Estimates, from a fitted model

For each compound: ML-estimated fundamental band gap [electron-volts]; ML-estimated coefficient of thermal expansion [10⁻⁶/K]; ML-estimated high-frequency dielectric constant
K2WS4 = 2.5 33.5 4.2
CuIn0.81Ga0.19S2 = 1.6 8.8 6.9
Li0.61K0.39PSe2 = 1.9 26.7 6.0
K6TaFeSe7 = 1.7 25.6 4.2
Ba0.48Sr0.52O (space group Fm-3m) = 4.7 14.9 3.6
CaNi0.5Cu1.5O3 = 1.2 13.2 5.8
Al0.79Ga0.21As0.556Sb0.444 = 1.5 5.0 10
Sc0.4Bi1.6Te2Se = 0.32 14.9 22
DyH4Br3O11 = 4.8 31.9 3.1
In0.95Ga0.05As0.3P0.7 = 1.1 5.3 10
Al0.41Ga0.59P = 2.4 4.5 8
In0.2Fe1.8O3 = 2.2 9.3 6.1
BaHfTa3N7 = 1.5 6.5 9
Sr0.96Ba0.04Se = 3.9 14.9 4.7
NaTm(Te2O5)2 = 3.9 17.3 4.0
Ca2P3F (space group C2/c, no. 15) = 1.4 13.9 7.4
CeSi0.5Ge0.5O4 = 3.0 5.3 4.3
BiC8NO8 = 3.0 19.1 3.2
AgFe0.01In0.99Se3Zn = 1.6 6.2 6.9
cubic antiperovskite Sr3AsN = 1.2 12.7 7.5
Tl2Pb(AsS3)2 = 1.7 18.8 7.8
CdSbS1.4ClO0.6 = 2.4 16.3 6.2
Pb5I2O4 = 2.5 19.9 6.3
Ba4V2(S2O7)3 (space group Fdd2, no. 43) = 2.7 15.7 2.9